{"compound": "AgCl6F2", "space_group": "C2/m", "method": "ML-hybrid DFT (HSE06)", "estimated energy gap [eV]": 0.89}
{"compound": "amorphous In85Sr7Ga5Si3 oxide", "method": "ML-r2SCAN+rVV10", "remark": "a learned potential made the glass", "elastic modulus [GPa]": 102}